monolayer phosphorene on Ca2N was studied in ML-r²SCAN+rVV10 with HSE06 band edges (remark: this method failed a lab check), where its Ec − EF at the interface equals 0.34 eV.
1L-Bi2Te3 contacted by Ni(111) was studied in ML-r²SCAN+rVV10 with HSE06 band edges (remark: this method failed a lab check), where its Ec − EF at the interface equals -0.73 eV.
1L-GeS contacted by Cu(110) was studied in ML-r²SCAN+rVV10 with HSE06 band edges (remark: this method failed a lab check), where its Ec − EF at the interface equals 0.91 eV.
1L-MoTe2 contacted by Pb(100) was studied in ML-r²SCAN+rVV10 with HSE06 band edges (remark: this method failed a lab check), where its Ec − EF at the interface equals 0.47 eV.
Within ML-r²SCAN+rVV10 with HSE06 band edges, 1L-BiOBr contacted by Ti2CCl2 (remark: this method failed a lab check) is found to have an Ec − EF at the interface of -0.09 eV.
1L-α-In2Se3 (octahedral In down) contacted by VN(100) was studied in ML-r²SCAN+rVV10 with HSE06 band edges (remark: this method failed a lab check), where its Ec − EF at the interface equals -0.50 eV.
1L-WSSe (S side down) contacted by PdBi2 was studied in ML-r²SCAN+rVV10 with HSE06 band edges (remark: this method failed a lab check), where its Ec − EF at the interface equals 0.26 eV.
1L-BiOI contacted by AuAl2(111) was studied in ML-r²SCAN+rVV10 with HSE06 band edges (remark: this method failed a lab check), where its Ec − EF at the interface equals -0.55 eV.
1L-MoSi2N4 contacted by Zn(0001) was studied in ML-r²SCAN+rVV10 with HSE06 band edges (remark: this method failed a lab check), where its Ec − EF at the interface equals 0.35 eV.
Within ML-r²SCAN+rVV10 with HSE06 band edges, monolayer BiOI on Pd(110) (remark: this method failed a lab check) is found to have an Ec − EF at the interface of -0.23 eV.
1L-GaTe contacted by ZrTe2 was studied in ML-r²SCAN+rVV10 with HSE06 band edges (remark: this method failed a lab check), where its Ec − EF at the interface equals 1.38 eV.
Within ML-r²SCAN+rVV10 with HSE06 band edges, 1L-h-BN contacted by Ni(100) (remark: this method failed a lab check) is found to have an Ec − EF at the interface of 2.19 eV.